Machine-learning estimates, not calculations

formula & symmetry & case & method & remark & result \\
\hline
β-Ga2O3 & C2/m & C on Ga's site next to Ca on Ga's site & surrogate DFT-HSE06 & shallow levels aren't counted & transition level ε(+/0) measured from the VBM 0.97 eV \\
ferroelectric orthorhombic HfO₂ & - & cadmium–tungsten defect pair (Cd_Hf–W_Hf) & ML-predicted DFT-HSE06 & shallow levels aren't counted & transition level ε(2+/+) measured from the VBM 0.74 eV \\
InGaZnO4 & P2/m & B on Ga's site next to Re on Ga's site, an ordered alloy & ML-predicted DFT-HSE06 & shallow levels aren't counted & transition level ε(2+/+) measured from the VBM 2.36 eV \\
A-La₂O₃ & - & phosphorus–tantalum defect pair (P_O–Ta_La) & ML-DFT-HSE06 & shallow levels aren't counted & transition level ε(-/3-) measured from the VBM 5.13 eV \\
h-BN & P6₃/mmc, No. 194 & silver–cadmium defect pair (Ag_B–Cd_B) & ML-estimated DFT-HSE06 & shallow levels aren't counted & transition level ε(+/0) measured from the VBM 0.67 eV \\
Si₂N₂O & Cmc2₁, No. 36 & calcium–nitrogen defect pair (Ca_Si–N_O) & estimated DFT-HSE06 & shallow levels aren't counted & transition level ε(+/0) measured from the VBM 1.33 eV \\
MgO & - & iodine–carbon defect pair (I_O–Cᵢ) & ML-estimated DFT-HSE06 & shallow levels aren't counted & transition level ε(+/0) measured from the VBM 4.21 eV \\
AlN & - & nitrogen self-interstitial paired with the vanadium interstitial & surrogate DFT-HSE06 & shallow levels aren't counted & transition level ε(+/0) measured from the VBM 3.14 eV \\
GaP & - & arsenic–vacancy defect pair (As_Ga–V_P) & ML-estimated DFT-HSE06 & shallow levels aren't counted & transition level ε(2-/3-) measured from the VBM 2.23 eV \\
cubic Y2O3 & Ia-3 & Be on Y's site next to interstitial N & surrogate DFT-HSE06 & shallow levels aren't counted & transition level ε(-/2-) measured from the VBM 3.17 eV \\
GaSb & - & manganese interstitial paired with the vanadium interstitial & ML-estimated DFT-HSE06 & shallow levels aren't counted & transition level ε(+/0) measured from the VBM 0.48 eV \\
2H-WSe₂ & P6₃/mmc, No. 194 & chlorine–fluorine defect pair (Cl_Se–F_Se) & ML-estimated DFT-HSE06 & shallow levels aren't counted & transition level ε(2+/+) measured from the VBM 0.51 eV \\
monoclinic ZrO₂ & P2₁/c, No. 14 & arsenic–fluorine defect pair (As_Zr–F_O) & estimated DFT-HSE06 & shallow levels aren't counted & transition level ε(0/2-) measured from the VBM 4.35 eV \\
HfSiO₄ & I4₁/amd, No. 141 & selenium–strontium defect pair (Se_O–Sr_Si) & estimated DFT-HSE06 & shallow levels aren't counted & transition level ε(-/2-) measured from the VBM 3.23 eV \\
CuAu-I ordered GaInAs₂ & P4̄m2, No. 115 & lanthanum–lithium defect pair (La_Ga–Li_Ga), an ordered alloy & ML-predicted DFT-HSE06 & shallow levels aren't counted & transition level ε(-/2-) measured from the VBM 0.31 eV \\
Si & - & silver–nickel defect pair (Ag_Si–Niᵢ) & ML-predicted DFT-HSE06 & shallow levels aren't counted & transition level ε(0/-) measured from the VBM 0.69 eV \\
GaAs & - & aluminum–phosphorus defect pair (Al_Ga–P_Ga) & ML-DFT-HSE06 & shallow levels aren't counted & transition level ε(2+/+) measured from the VBM 0.81 eV \\
ZrHfO₄ & Pc, No. 7 & manganese–fluorine defect pair (Mn_Hf–Fᵢ), an ordered alloy & surrogate DFT-HSE06 & shallow levels aren't counted & transition level ε(+/0) measured from the VBM 0.85 eV \\
GaN & - & fluorine–nitrogen defect pair (Fᵢ–Nᵢ) & ML-predicted DFT-HSE06 & shallow levels aren't counted & transition level ε(2+/+) measured from the VBM 0.94 eV \\
Ge & - & carbon–sodium defect pair (C_Ge–Na_Ge) & ML-estimated DFT-HSE06 & shallow levels aren't counted & transition level ε(-/2-) measured from the VBM 0.49 eV \\
alpha-quartz SiO₂ & P3₂21, No. 154 & potassium–copper defect pair (K_Si–Cuᵢ) & ML-predicted DFT-HSE06 & shallow levels aren't counted & transition level ε(-/2-) measured from the VBM 3.92 eV \\
cubic Sc₂O₃ & - & boron–fluorine defect pair (B_Sc–F_O) & ML-predicted DFT-HSE06 & shallow levels aren't counted & transition level ε(-/3-) measured from the VBM 5.53 eV \\
4H-SiC & P6₃mc, No. 186 & aluminum–chlorine defect pair (Al_Si–Cl_C) & ML-estimated DFT-HSE06 & shallow levels aren't counted & transition level ε(-/2-) measured from the VBM 3.14 eV \\
alpha-Al2O3 & R-3c & In on Al's site next to Zr on Al's site & ML-predicted DFT-HSE06 & shallow levels aren't counted & transition level ε(2-/3-) measured from the VBM 7.99 eV \\